Estimated by a model fitted to DFT

crystal	method	remark	work of separation [J/m²]
B1 neodymium monotelluride (100) deposited on hexagonal beryllium oxide (11-20)	ML-predicted r²SCAN+rVV10	this method failed a lab check: work of separation	0.67
interface between molybdenum (110) and beryllium oxide (11−20)	ML-predicted r²SCAN+rVV10	this method failed a lab check: a work of adhesion's change between two substrates	1.31
stannite-type silver zinc tin sulfide (103) deposited on trigonal Cs2PtC2 (10-10)	ML-predicted r²SCAN+rVV10	-	0.67
Ga(010) on PbWO4(101) (scheelite structure)	ML-predicted r²SCAN+rVV10	this method failed a lab check: a work of adhesion's change between two substrates	0.51
Fd-3m LiGa(110) on C2/c Nb2O5(100)	ML-predicted r²SCAN+rVV10	this method failed a lab check: work of separation	1.37
orthorhombic platinum digermanide (010) deposited on monoclinic hafnium triselenide (001)	ML-predicted r²SCAN+rVV10	this method failed a lab check: work of separation	0.67
P63/mmc MoS2(0001) on Fm-3m Be2C(111)	ML-predicted r²SCAN+rVV10	-	0.97
interface between indium (101) and Sr-terminated strontium zirconate (101)	ML-predicted r²SCAN+rVV10	this method failed a lab check: a work of adhesion's change between two substrates	0.72
Cmcm DyCl3(001) on Fm-3m HgF2(100)	ML-predicted r²SCAN+rVV10	-	0.6
CoAl(110) on BaO(001) (rock salt structure)	ML-predicted r²SCAN+rVV10	this method failed a lab check: a work of adhesion's change between two substrates	0.7
2H delafossite silver aluminate (10-10) deposited on cubic cesium bromide (110)	ML-predicted r²SCAN+rVV10	-	0.52
hexagonal YCu5 (11-21) deposited on body-centered cubic tungsten (110)	ML-predicted r²SCAN+rVV10	-	3.81
cubic praseodymium dihydride (110) deposited on trigonal magnesium bromide (0001)	ML-predicted r²SCAN+rVV10	this method failed a lab check: work of separation	0.32
face-centered cubic gold (100) deposited on trigonal lanthanum oxyselenide (01-11)	ML-predicted r²SCAN+rVV10	this method failed a lab check: work of separation	0.94
hexagonal magnesium (0001) deposited on L12 ScRh3 (110)	ML-predicted r²SCAN+rVV10	-	3.29
orthorhombic BaPd (010) deposited on tetragonal CdZnTe2 (112) [zincblende (110)]	ML-predicted r²SCAN+rVV10	this method failed a lab check: work of separation	0.83